Values estimated by a neural network for possibly hypothetical materials (not simulated directly)

With ML-r2SCAN meta-GGA, we obtain for niobium iron antimonide (NbFeSb) (F$\bar{4}$3m) a maximum polar-mode LO frequency ω$_{LO}$ of 341 cm^-1. Calculations on InGe$_3$N$_5$ (P$\bar{6}$) with ML-r2SCAN meta-GGA yield a magnetic moment per atom of 0.000 μB per atom.